Learned estimates of DFT results for real and hypothetical materials

With ML-r2SCAN, we obtain for the anticotunnite magnesium germanide (001) surface a surface energy γ of 0.8 J/m2.

Calculations on a-NS (atomic ratio N:S = 49:51, mass density 2.782 g cm⁻³) with ML-r2SCAN (remark: a learned potential made the glass) yield a dielectric constant κ (static) of 9.

Calculations on Sr2GaSnP (P21/m) (at 300 K) with ML-r2SCAN+rVV10 yield an isotopically pure lattice thermal conductivity of 2.3 W/m-K.

With ML-r2SCAN+rVV10, we obtain for MnCe2O6 (P-31m) a predicted band-gap energy of 1.7 eV.

Calculations on LiGaSiF6 (P312) with ML-r2SCAN yield an electron effective mass m* of 1.0 m₀.

With ML-r2SCAN+rVV10, we obtain for a-SbSe (atomic ratio Sb:Se = 36:64) (remark: a learned potential made the glass) a Young's modulus of elasticity of 20 GPa.

Calculations on amorphous FeGaTaSi alloy (atomic ratio Fe:Ga:Ta:Si = 54:31:7:8) with ML-r2SCAN (remark: a learned potential made the glass) yield a density (d) of 8.4 g/cm³.

With ML-r2SCAN+rVV10, we obtain for the Co (0001)–Mo2N (001) (anti-anatase structure) interface (remark: this method failed a lab check) a work of separation of 3.7 J/m2.

Calculations on Sc3TaC2 (R-3m) with ML-r2SCAN yield an average linear thermal expansivity at T = 300 K of 6 ppm/°C.

Calculations on a LaLuO3/BaZrO3 heterostructure, coherently strained to (001)-oriented AgNbO3 with an ML model of a dielectric-dependent hybrid+SOC (remark: this method failed a lab check) yield a conduction band offset (BaZrO3 relative to LaLuO3) of -2.2 eV.

With ML-r2SCAN, we obtain for Mg3Zr2Zn3O10 (P1) a predicted band-gap energy of 3.4 eV.

Calculations on the Ca2Zn3AsWN7 (121) surface (Pmc21) (from the bulk band edges) with ML-r2SCAN yield an IP of 5.0 eV.

Calculations on a-Si–Al–O–N (30.9 at.% Si, 5.9 at.% Al, 48.7 at.% O and 14.6 at.% N) with ML-r2SCAN (remark: a learned potential made the glass) yield a dielectric constant κ (static) of 5.3.

Calculations on Ba2MoO7 (P1) with ML-r2SCAN+U yield a bulk modulus K of 51 GPa.

Calculations on V2ZrY3 (Cmmm) with ML-r2SCAN yield a predicted band-gap energy of 0.0 eV.

Calculations on S on F's site in PNF2 (Cmc21) with ML-r2SCAN+rVV10 with HSE06 band edges (remark: further charges may be stable) yield a (1+/0) CTL above the VBM of 2.0 eV.

Calculations on a vacant Se site in CsAuSe2 (Pbca) with ML-r2SCAN+rVV10 with HSE06 band edges (remark: further charges may be stable) yield a (1+/0) CTL above the VBM of 0.3 eV.

With ML-r2SCAN+rVV10 with HSE06 band edges, we obtain for a vacant Mg site in AgMg2InSe4 (Cm) (remark: further charges may be stable) a (0/1-) CTL above the VBM of 0.3 eV.

With ML-HSE06, we obtain for SrCu2PdSe4 (R-3m) a predicted band-gap energy of 0.0 eV.

With ML-r2SCAN+rVV10, we obtain for YAg4Cd8 (P4/mmm) a shear elastic modulus of 24 GPa.

With ML-r2SCAN+D4, we obtain for LaSbS3 (P21/m) a directionally averaged lattice thermal conductivity κ_l at 300 K for a monoisotopic composition (Peierls–Boltzmann equation, r2SCAN) of 1.6 W/m-K.

With ML-r2SCAN+rVV10, we obtain for Zn in dilute solid solution in bismuth (R-3m) an E_sol relative to the pure solute element of 0.9 eV.

Calculations on a dilute Ga solute in Ta (Im-3m) with ML-r2SCAN yield an E_sol relative to the pure solute element of -0.4 eV.

With ML-r2SCAN+rVV10, we obtain for monolayer SnSe2 on RhTe2 a rigid work of separation of 0.3 J/m2.

Calculations on a neutral vacant Cd site in Na2CdS2 (Ibam) (Cd-rich limit) with ML-r2SCAN yield a formation enthalpy of 3.1 eV.

With ML-r2SCAN+rVV10, we obtain for Fr3TlInPb7Cl21 (R3) a hole mass of 2.0 m₀.

With ML-r2SCAN+rVV10 with HSE06 band edges, we obtain for ML Bi2Se3/Ru (11-20) (remark: this method failed a lab check) a Schottky barrier height for electrons of -0.4 eV.

With ML-r2SCAN, we obtain for Ba2ScPaO6 (P2/m) (remark: without LO-TO splitting) a maximum zone-center phonon frequency (no LO-TO splitting) of 745 cm⁻¹.

With ML-HSE06, we obtain for the Sr6GaN5 (11-22) surface (P63/mcm) (from the bulk band edges) an IP of 2.8 eV.

Calculations on ML WSi2N4/TaN (110) with ML-r2SCAN+rVV10 with HSE06 band edges (remark: this method failed a lab check) yield a Schottky barrier height for electrons of 0.5 eV.

With ML-r2SCAN, we obtain for the Pd_Ta + Ta_Pd antisite pair in TaPdGe (P-62m) (charge: 0) a site-exchange energy for two neighboring atoms of 1.1 eV.

Calculations on a-WSe (atomic ratio W:Se = 46:54) with ML-r2SCAN+rVV10 (remark: a learned potential made the glass) yield a Young's modulus of elasticity of 61 GPa.